Rough figures, taken from calculations and perturbed at random

w-AlN, N_i–N_i center | approximate hybrid DFT (HSE06) | E_bind ((N_i–N_i) (q = +1) formed from N_i (q = 0) + N_i (q = +1), > 0 is attractive) 1.76 eV
ferroelectric orthorhombic HfO2, Si_Hf–Sr_Hf center | approximate hybrid DFT (HSE06) | E_bind (Fermi level in the middle of the gap, > 0 is attractive) 0.79 eV
4H-SiC, B_C–Vac_Si center | approximate hybrid DFT (HSE06) (remark: B_C–v_Si can rearrange into a lower defect; v_Si can rearrange into a lower defect) | E_bind ((B_C–Vac_Si) (q = -3) formed from B_C (q = -1) + Vac_Si (q = -2), > 0 is attractive) -0.11 eV